Estimated by a model fitted to DFT

At the surrogate HSE06 level, the 1NN complex of a single Cu interstitial with Fe occupying one Ga site in wurtzite GaN (remark: shallow levels aren't counted) shows a ε(+2/+1) referenced to the valence band edge of 0.73 eV.
At the ML-estimated HSE06 level, a nearest-neighbor pair of a Cr_i interstitial and Mg replacing a Ga atom in zinc-blende GaP (remark: shallow levels aren't counted) shows a transition level above valence band (+1/0) of 0.61 eV.